# ML estimates for possibly hypothetical materials (not calculations)

Within ML-HSE06, cubic ZnNi₂Te (Fm3̄m) is found to have a predicted band gap of 0.00 eV. rhombohedral ordered Ba₂BiIn₀.₅Ga₀.₅O₆ (R3̄) was studied in ML-HSE06, where its predicted band gap equals 0.99 eV. Within ML-HSE06, triclinic MnKGe₂ (P1̄) is found to have a predicted band gap of 0.00 eV. Within ML-HSE06, tetragonal GaCu₂Y₃ (P4/mmm) is found to have a predicted band gap of 0.00 eV. tetragonal GaCuTeO₆ (P4₂nm) was studied in ML-HSE06, where its predicted band gap equals 2.11 eV. Within ML-HSE06, Ba7Pu4MgCu8Se20 (P-1) is found to have a predicted band gap of 0.71 eV. monoclinic In₃Sr₁₀K₂I₂₅ (P2₁/c) was studied in ML-HSE06, where its predicted band gap equals 3.56 eV. triclinic NbSi₇O₁₆ (P1) was studied in ML-GW (G₀W₀@r2SCAN), where its predicted band gap equals 3.58 eV. monoclinic Ag₂PuCsH₅I₃ (C2/m) was studied in ML-HSE06, where its predicted band gap equals 2.84 eV. La4SiAt6 (P3) was studied in ML-HSE06, where its predicted band gap equals 0.44 eV. triclinic praseodymium orthoaluminate (P1̄) was studied in ML-HSE06 (remark: 4f levels left out), where its predicted band gap equals 5.93 eV. Cu2ZrO3 (Cm) was studied in ML-HSE06, where its predicted band gap equals 2.88 eV. Within ML-HSE06, cubic Zr₂₆TeO₅₄ (Fm3̄m) is found to have a predicted band gap of 3.58 eV. YScGa2O6 (C2/m) was studied in ML-HSE06, where its predicted band gap equals 5.17 eV. Within ML-HSE06, BaYScZrO6 (R3) is found to have a predicted band gap of 5.66 eV. AsOClF4 (I4cm) was studied in ML-HSE06, where its predicted band gap equals 4.27 eV. Within ML-HSE06+D3, Sn2As2TeSe4 (P-3m1) is found to have a predicted band gap of 0.37 eV. orthorhombic CuSr₈NaF₂₀ (P2₁2₁2₁) was studied in ML-HSE06, where its predicted band gap equals 3.33 eV. Within ML-HSE06, K3SrYbF8 (P4/mmm) is found to have a predicted band gap of 6.19 eV. Within ML-evGW0, monoclinic Bi₂SrO₄ (C2/m) is found to have a predicted band gap of 4.45 eV. Within ML-HSE06, LaZn2InHg2O2F10 (Cm) is found to have a predicted band gap of 3.10 eV. Within ML-HSE06, triclinic HfH₂TeO₆ (P1) is found to have a predicted band gap of 4.31 eV. Rb16MgHg7I8Bi24 (Cm) was studied in ML-HSEsol, where its predicted band gap equals 0.54 eV. trigonal Ta₃Se₄S₂ (P3m1) was studied in ML-HSE06, where its predicted band gap equals 0.00 eV.